Surrogate-model predictions

Within ML-predicted HSE06, V_F-mediated I_F diffusion in fluorite-type CaF2 (q = +1) is found to have a migration barrier of 2.43 eV.